Machine-learning estimates, not calculations

With ML-r2SCAN, we obtain for Mn migration by the interstitial mechanism in HfO2 (P21/c) (monoclinic, charge 0) a migration barrier of 2.65 eV.